{"compound": "La6ZnFe2Cu2Ag", "space_group": "P3m1", "method": "ML-r2SCAN", "plasma frequency [eV]": 2.2}
{"compound": "TlVO2F2", "space_group": "Cmcm", "method": "ML-HSE06", "predicted band gap [eV]": 3.6}
{"compound": "largely disordered HfPt/a-HfSiO4 stack", "method": "ML-r2SCAN", "remark": "a learned potential made the glass", "unrelaxed work of separation [J/m²]": 3.0}
{"compound": "Zn3HgS4", "space_group": "I-42m", "method": "ML-r2SCAN", "bulk modulus [GPa]": 73}
{"compound": "Sr0.5Pb0.5SnO3/Ba0.5Pb0.5Sn0.25Ti0.75O3 heterojunction (substrate: SrTiO3(001))", "method": "an ML model of a dielectric-dependent hybrid+SOC", "remark": "this method failed a lab check", "electron barrier from the first layer into the second [eV]": -0.6}
{"compound": "La4Hf8Bi3Sb6", "space_group": "P-1", "method": "ML-r2SCAN", "shear modulus [GPa]": 42}
{"compound": "RuCoS", "space_group": "P21/c", "method": "ML-HSE06", "predicted band gap [eV]": 0.0}
{"compound": "InSb2Te", "space_group": "P4/mmm", "method": "ML-r2SCAN+rVV10", "predicted band gap [eV]": 0.0}
{"compound": "LuPd (100) (Pm-3m) on top of SnO2 (100) (P42/mnm)", "method": "ML-r2SCAN+rVV10", "remark": "this method failed a lab check", "work of separation [J/m²]": 4.8}
{"compound": "BaGe(AsO4)2", "space_group": "C2/m", "method": "ML-HSE06", "predicted band gap [eV]": 5.1}
{"compound": "LaN (100) (Fm-3m)/BaMgF4 (010) (Cmc21) junction", "method": "ML-r2SCAN+rVV10 with HSE06 band edges", "valence offset (film less substrate) [eV]": 6.6}
{"compound": "MnV7CoSn3O21", "space_group": "C2/c", "method": "ML-r2SCAN+U", "remark": "without LO-TO splitting", "highest zone-center phonon [cm-1]": 883}
{"compound": "InAs/InAsSb (Sb content 31.25%) heterojunction (substrate: AlAs0.0625P0.9375(001))", "method": "ML-HSE06+SOC", "remark": "this method failed a lab check", "electron barrier from the first layer into the second [eV]": -0.1}
{"compound": "ScZn12 on AlGaN2(0001)", "method": "ML-r2SCAN with HSE06 band edges", "remark": "this method failed a lab check", "electron barrier [eV]": 1.8}
{"compound": "SrNbF7", "space_group": "P31c", "method": "ML-HSE06", "electronic permittivity": 2.4}
{"compound": "V4Zn2ThN", "space_group": "P-3m1", "method": "ML-r2SCAN", "predicted band gap [eV]": 0.0}